Values estimated by a neural network for possibly hypothetical materials (not calculations)

ML-r2SCAN+rVV10 with HSE06 band edges run on P-62m TaN(10-10) on Pna21 ZnGeN2(120), fit 2 (remark: this method failed a lab check) finished: electron barrier = 0.91 eV
an ML model of the study of a defect (r2SCAN+rVV10, against HSE06's band edges, with one trapped carrier's self-interaction removed) run on AlCdAsSe in No. 160, Mn atom occupying a Cd lattice site (remark: further charges may be stable) finished: defect's formation energy in mid-gap, under the growth that favours it = 0.12 eV
ML-r2SCAN run on AlAg2BSe4 in No. 82 finished: shear modulus = 18.1 GPa
ML-r2SCAN run on (11-2) MgRuP2O8 surface in No. 12 finished: ionization potential = 6.72 eV
ML-r2SCAN run on SrTa2Si4O14 in Pc finished: electronic permittivity by r2SCAN = 3.06
ML-r2SCAN run on Fe2Si in No. 164 finished: plasma frequency = 3.45 eV
ML-r2SCAN run on Sc3InS6 in C2, (100) surface finished: ionization potential = 6.30 eV
ML-r2SCAN run on Ru2RhIn in P4/mmm finished: predicted band gap = 0.00 eV
ML-r2SCAN+U run on Ti3Zn4Si3O16 in C2/m, at 300 K finished: isotopically pure lattice thermal conductivity = 4.7 W/(m K)
ML-r2SCAN run on Sr2BNbO6 in P21/c finished: static permittivity = 26.7
ML-r2SCAN+rVV10 run on vanadium nitride (100)–single-layer MoSi2N4 interface finished: unrelaxed work of separation = 0.44 J/m²
ML-r2SCAN run on (11-3) Au4Ag2La3 surface in No. 12 finished: adsorption energy of HCOO by r2SCAN = -3.27 eV
ML-r2SCAN+rVV10 with HSE06 band edges run on Mg2TeSe in No. 8, F atom occupying a Te lattice site (remark: further charges may be stable) finished: transition level above valence band (0/-1) = 2.47 eV
ML-r2SCAN with HSE06 band edges run on film of Ta3Sn on silicon(001) (remark: this method failed a lab check) finished: electron barrier = 0.40 eV
ML-r2SCAN+rVV10 run on amorphous Hf65Te24Lu11 oxide (remark: a learned potential made the glass) finished: density = 8.20 g/cm³
ML-r2SCAN+rVV10 run on C8H8FNO in Cc finished: predicted band gap = 3.63 eV
ML-r2SCAN+rVV10 run on amorphous Si65Co30Ta5 oxynitride with 62% N (remark: a learned potential made the glass) finished: Young's modulus = 162 GPa
ML-r2SCAN+rVV10 run on tetragonal titanium trialuminide (112) on cubic iron(100) (remark: this method failed a lab check) finished: work of separation = 3.65 J/m²
ML-r2SCAN run on amorphous Ti69Mg16Nb15 oxide (remark: a learned potential made the glass) finished: static dielectric constant = 27.1
ML-r2SCAN+rVV10 run on amorphous Zr67Ba24Ti9 oxide (remark: a learned potential made the glass) finished: Young's modulus = 95 GPa
ML-r2SCAN+rVV10 run on orthorhombic scandium(III) telluride (001) on trigonal BaMg2Bi2(0001) (remark: this method failed a lab check) finished: work of separation = 0.70 J/m²
ML-r2SCAN run on film of dimolybdenum nitride on silicon(111) finished: interface energy = 0.88 J/m²
ML-r2SCANh run on Mg3BaGeN4 in No. 8 finished: static permittivity = 15.6
ML-r2SCAN+rVV10 run on film of CuAu(101) on ditantalum silicide (112) (remark: this method failed a lab check) finished: work of separation = 3.28 J/m²
ML-r2SCAN run on PtNb2N in No. 65 finished: predicted band gap = 0.00 eV
ML-r2SCAN+rVV10 run on tetragonal silver gallium selenide (103) on γ′-Cu3Al(100) (remark: this method failed a lab check) finished: work of separation = 1.46 J/m²
ML-HSE06 run on GaNaSeS in No. 9 finished: electronic permittivity = 4.48
ML-r2SCAN run on (001) Pd2RhNb surface in No. 123 finished: surface energy = 2.22 J/m²
ML-r2SCAN run on HfV2 in Fd-3m finished: resistivity at 300 K = 126 μΩ cm
ML-r2SCAN run on amorphous Mg51La45Ge4 oxide (remark: a learned potential made the glass) finished: predicted gap with tail states = 3.68 eV
ML-r2SCAN+rVV10 run on glassy As10Se37Te53 (remark: a learned potential made the glass) finished: Young's modulus = 17.1 GPa
ML-r2SCAN+rVV10 run on Cu3SiTe in No. 4, single Cu ↔ Te site swap, charge: 0 finished: energy to exchange two nearby atoms = 1.98 eV